Surrogate-model predictions for materials that may not exist.

According to ML-r²SCAN+rVV10, tetragonal Ca$_2$As (001) (I4/mmm) has a surface energy of 0.64 J/m2.
According to ML-DFT-r2SCAN, monoclinic SrPd$_8$P$_2$ (31-2) (C2/m) has a surface energy of 1.21 J/m2.
According to ML-DFT-r2SCAN, the (21-34) surface of Mg3SiC3 (R-3) has a surface energy of 1.18 J/m2.
At the ML-DFT-r2SCAN level, the (011) surface of Ta3PtGe4 (Pm) shows a surface energy of 1.32 J/m2.